According to ML-r2SCAN meta-GGA, a (0001)-oriented Ba3Ir2O9Sr surface (space group P6_3/mmc) has a ΔE_H* (r2SCAN) of -0.96 eV.
At the ML-r2SCAN+rVV10 with HSE06 band edges level, orthorhombic TiGe2(111) on top of orthorhombic MoO3(100) (remark: this method failed a lab check) shows an n-type SBH of 0.26 eV.
At the ML-r2SCAN+U level, YFeSc2O6 (space group Pnma) (remark: without LO-TO splitting) shows a highest optical phonon frequency at Γ of 701 cm⁻¹.
At the ML-r2SCAN meta-GGA level, Si2ON2 (space group Ima2) shows an electron band mass of 0.48 m_0.
According to ML-r2SCAN meta-GGA, SrScO(BO3) (space group P-1) (remark: without LO-TO splitting) has a highest optical phonon frequency at Γ of 1308 cm⁻¹.
At the ML-r2SCAN meta-GGA level, the interface between largely disordered W3Pb and amorphous HfO2 (remark: a learned potential made the glass; this method failed a lab check) shows a metal gate effective work function of 4.14 eV.
At the ML-r2SCAN+rVV10 with HSE06 band edges level, the tetragonal La2O2Te(102)/tetragonal Sr2TiO4(001) interface, lattice match 2 shows a valence-band offset (La2O2Te minus Sr2TiO4) of 2.21 eV.
At the ML-r2SCAN with HSE06 band edges level, Sr on Sc's site in ScF3 (space group Pm-3m) (in the growth that favours it most) (remark: further charges may be stable) shows a defect formation enthalpy with the Fermi energy at midgap of 0.55 eV.
At the ML-r2SCAN+rVV10 with HSE06 band edges level, rock salt-structured NaCl(001) with a Sc(0001) overlayer shows an n-type SBH of 1.24 eV.
At the ML model of a dielectric-dependent hybrid + spin-orbit coupling level, the BiSc0.25Al0.75O3/CaTiO3 interface (substrate: BiAlO3(001)) (remark: this method failed a lab check) shows a conduction-band offset (CaTiO3 minus BiAl0.75Sc0.25O3) of -0.30 eV.
According to ML-r2SCAN meta-GGA, the (20-21) surface of MoSeS (space group P-6m2) has an IP of 5.18 eV.
At the ML-r2SCAN meta-GGA level, Te and Pd on each other's sites in Pd5Te3 (space group Pmmn) (charge: 0) shows a formation energy of a close antisite pair of 2.03 eV.